ML-r²SCAN predicts that HfN/ZnS (001) has an interface energy of 0.4 J/m^2. ML-r²SCAN gives paired Sr-on-Sc and Sc-on-Sr antisites in Sr3Sc(CO3)Cl7 [Cmcm] (charge: 0) an energy cost of swapping two nearby atoms of 2.0 eV. ML-r2SCAN+rVV10 gives Ba0.51Nb0.49OxNy glass (N/(N+O) = 0.51) (remark: a learned potential made the glass) a formation energy of -2.1 eV per atom. ML-r2SCAN+rVV10 gives a film of hexagonal VB2 (10-11) on hexagonal Pd2Si (10-10) (remark: this method failed a lab check) a work of separation (WoS) of 2.9 J/m^2. ML-r2SCAN+rVV10 predicts that bilayer VNi2Te3 (remark: this method failed a lab check) has a reversible work of separation per unit interface area of 0.36 J/m^2. ML-r2SCAN with hybrid band edges predicts that the WSe2 monolayer/amorphous Ti0.7B0.3O1.59N0.18 interface (remark: a learned potential made the glass; this method failed a lab check) has a CBO (Ti0.7B0.3O1.59N0.18 relative to WSe2) of -0.2 eV. ML-r2SCAN+U gives Sr2TaCrO6 [I4/m] a mh* of 4 mₑ. ML-r²SCAN predicts that Cs2NiTiO6 [P2/m] has a bulk modulus B of 34 GPa. ML-r²SCAN predicts that AcScIrO6 [P312] has a mh* of 5 mₑ. ML-r²SCAN gives La2Hf3AlSb2AsO15 [P-1] (calculated at 300 K) a phonon thermal conductivity of the isotopically pure crystal of 2.4 W/(m K). ML-r²SCAN gives the (101) surface of Sr2NiO4 [I4/mmm] a workfunction of 4.5 eV. ML-RPBE predicts that the (110) surface of Ti3Pd3Sb4 [I-43d] has a RPBE adsorption energy of CO of -1.2 eV. ML-r2SCAN+rVV10 gives C17H26N2O9 [P1] a CBM effective mass of 12 mₑ. ML-r²SCAN predicts that the (01-1) surface of AlNb3(PO4)6 [P-1] has an E_surf of 0.9 J/m^2. ML-r2SCAN+rVV10 predicts that bilayer CuS2Br (remark: this method failed a lab check) has a reversible work of separation per unit interface area of 0.27 J/m^2. ML-r2SCAN+rVV10 predicts that a film of monoclinic Nb2Se3 (10-1) on cubic ZnSe (110) (remark: this method failed a lab check) has a work of separation (WoS) of 0.3 J/m^2. ML-r²SCAN predicts that SrYNi2As2 [P-6m2] has an estimated Eg of 0.0 eV. ML-r²SCAN gives Li4AgF5 [C2/m] a mh* of 4 mₑ. ML-r2SCAN+rVV10 predicts that the (10-1) surface of Al2Ga5N3 [C2/m] has a workfunction of 4.1 eV. ML-HSE predicts that YV2CuSbP2O11 [P4/m] has an electronic dielectric constant of 3.9. ML-r2SCAN+rVV10 predicts that the (001) surface of CaZnCl4 [P-42m] has an ionization potential (IP) of 8.3 eV. ML-r²SCAN predicts that the (301) surface of Mg2Ru5GeB2 [P4/mbm] has a workfunction of 4.3 eV. ML-r2SCAN+rVV10 predicts that Si–C–H glass (8 at.% Si, 72 at.% C and 20 at.% H, density 2.128 g/cm³) (remark: a learned potential made the glass) has a tensile modulus of 180 GPa. ML-r2SCAN+rVV10 with HSE06 band edges gives MoSSe monolayer (Se side down) on a TiSe2 electrode (remark: this method failed a lab check) a φBn of 1.7 eV. ML-r²SCAN predicts that Si0.81Zr0.19OxNy glass (N/(N+O) = 0.7) (remark: a learned potential made the glass) has a low-frequency dielectric constant of 10. ML-r2SCAN with HSE06's shift gives amorphous B77Mg19P4 oxide (remark: a learned potential made the glass; this method failed a lab check) an estimated E_Tauc of 7.4 eV. ML-r²SCAN gives Cu3Lu/amorphous Al2O3, with 7 interfacial O atoms per nm² (remark: a learned potential made the glass; this method failed a lab check) a metal gate effective work function of 4.2 eV. ML-HSE gives LaAlIrO6 [P-31c] an electronic dielectric constant of 5.3. ML-r²SCAN gives the (001) surface of ZnSc2O4 [C2/m] an ionization potential (IP) of 6.7 eV. ML-r2SCAN+rVV10 on a learned potential's paths gives Se vacancy migration in niobium diselenide (NbSe2) [P63/mmc] (ion charge: -2, path: the easiest) a migration energy of 1.2 eV. ML-r2SCAN+rVV10 gives Be6Zn5Cd9Te20 [P21] a CBM effective mass of 0.16 mₑ. ML-r2SCAN+rVV10 predicts that KLaMgSe3 [Cmcm] has a CBM effective mass of 0.8 mₑ.